Machine-learning estimates, not calculations

According to ML-HSE06, a pair made of copper substituting for zinc and copper substituting for zinc in wurtzite OZn in #186 has a pair binding energy for neutral defects (positive if bound) of 0.19 eV.
At the ML-estimated HSE06 level, a pair made of molybdenum substituting for gallium and lithium substituting for gallium in β-Ga2O3 shows a pair binding energy for (Li_Ga-Mo_Ga)′ from Li_Ga′′ + Mo_Ga• (positive if bound) of 1.05 eV.
According to ML-estimated HSE06, a pair made of zinc substituting for zirconium and nitrogen substituting for oxygen in HfO4Zr in #7 (modeled as an ordered alloy) has a pair binding energy for Fermi level at the host's own trapped hole's level (positive if bound) of 2.65 eV.
According to estimated HSE06, As on C's site next to Cl on Si's site in 4H-SiC in P63mc has a pair binding energy for (As_C-Cl_Si)•••• from As_C• + Cl_Si••• (positive if bound) of -1.27 eV.
According to ML-HSE06, interstitial Al next to interstitial Fe in θ-Al2O3 in C2/m has a pair binding energy for (Al_i-Fe_i)•••• from Al_i••• + Fe_i• (positive if bound) of -1.24 eV.
At the surrogate HSE06 level, a pair made of zinc substituting for silicon and carbon substituting for silicon in β-N4Si3 in #176 shows a pair binding energy for neutral defects (positive if bound) of 1.32 eV.
At the estimated HSE06 level, As on In's site next to As on In's site in zinc-blende InP in F-43m shows a pair binding energy for Fermi level at the valence band maximum (positive if bound) of -0.91 eV.
According to ML-predicted HSE06, Ga on B's site next to Sc on B's site in h-BN in P63/mmc has a pair binding energy for neutral defects (positive if bound) of -0.01 eV.
At the ML-estimated HSE06 level, a pair made of antimony substituting for magnesium and gallium substituting for magnesium in B1 MgO shows a pair binding energy for (Ga_Mg-Sb_Mg)× from Ga_Mg• + Sb_Mg′ (positive if bound) of 0.74 eV.
According to estimated HSE06, Al on Si's site next to Pd on Si's site in diamond cubic Si in Fd-3m has a pair binding energy for (Al_Si-Pd_Si)× from Al_Si′ + Pd_Si• (positive if bound) of 0.91 eV.
At the ML-HSE06 level, Mg on In's site next to interstitial Co in InGaZnO4 in P2/m (an ordered alloy) shows a pair binding energy for neutral defects (positive if bound) of 3.09 eV.
At the surrogate HSE06 level, a pair made of yttrium substituting for hafnium and arsenic substituting for hafnium in monoclinic HfO2 shows a pair binding energy for (As_Hf-Y_Hf)× from As_Hf• + Y_Hf′ (positive if bound) of 0.5 eV.